Estimated by a model fitted to DFT

monoclinic ZrO2, La atom occupying a Zr site paired with substitutional Li on the Zr sublattice; ML-predicted HSE06; complex binding energy, La_Zr(-1) + Li_Zr(+1) → La_Zr–Li_Zr(0) 1.45 eV